Estimated by a model fitted to DFT

According to surrogate r2SCAN+rVV10, HfSiO4 (100)/Sm2O2Te (101) has an interfacial work of separation of 1.12 J m-2. At the surrogate r2SCAN+rVV10 level, LaSF (001)/InI (111) shows an interfacial work of separation of 0.45 J m-2. At the surrogate r2SCAN+rVV10 level, ZrSiS (001)/Mo2C (111) shows an interfacial work of separation of 2.14 J m-2. At the surrogate r2SCAN+rVV10 level, Pd (100)/TiAl (001) shows an interfacial work of separation of 6.18 J m-2. At the surrogate r2SCAN+rVV10 level, Sr3V2O8 (01-12)/LaCrO3 (001) shows an interfacial work of separation of 1.6 J m-2. At the surrogate r2SCAN+rVV10 level, LiPb (10-11)/BaHI (001) (remark: this method failed a lab check: work of separation) shows an interfacial work of separation of 0.27 J m-2. At the surrogate r2SCAN+rVV10 level, Nb2GaC (0001)/ErSb (100) shows an interfacial work of separation of 2.68 J m-2. According to surrogate r2SCAN+rVV10, Ta4N5 (001)/SnO2 (100) (remark: this method failed a lab check: work of separation) has an interfacial work of separation of 2.49 J m-2. At the surrogate r2SCAN+rVV10 level, Pm-3m YZn(100) on Pm-3m TbHg(111) shows an interfacial work of separation of 2.46 J m-2. According to surrogate r2SCAN+rVV10, Pm-3m HfRu(110) on Pm-3m TaIr3(110) has an interfacial work of separation of 5.19 J m-2. According to surrogate r2SCAN+rVV10, P-6m2 WN(0001) on Pm-3m KHgF3(110) (remark: this method failed a lab check: work of separation) has an interfacial work of separation of 2.44 J m-2. According to surrogate r2SCAN+rVV10, P213 PtAl(100) on R-3m Ti5Al2C3(0001) has an interfacial work of separation of 3.99 J m-2.